Estimates for ideal, clean interfaces

According to ML-predicted r2SCAN+rVV10, I41/amd Sn(101) on Cccm SrGa2Te4(010) (remark: this method failed a lab check: work of separation) has a work of separation (WoS) of 0.46 J/m2.